Calculated results with some random noise added

With approximate HSE06, we obtain for magnesium on the zirconium site beside lanthanum in place of one zirconium atom in m-ZrO2 (remark: the host may rearrange around La_Zr–Mg_Zr(0)) a pair binding energy (La_Zr(0) + Mg_Zr(0) → La_Zr–Mg_Zr(0)) of 0.96 eV.
With approximate HSE06, we obtain for a complex of C replacing an O atom and Ta at a Hf site in monoclinic HfO2 a reaction energy gain for C_O(-2) + Ta_Hf(+1) → C_O–Ta_Hf(-1) of 1 eV.
With approximate HSE06, we obtain for a nearest-neighbor pair of a Zr_Al substitution and oxygen on the nitrogen site in wurtzite AlN a binding energy (positive if they attract) (Fermi level at mid-gap) of -0.59 eV.
Calculations on substitutional Y on the Al sublattice next to an O vacancy in α-Al2O3 with approximate HSE06 yield a complex binding energy for total charge +1 of 0.7 eV.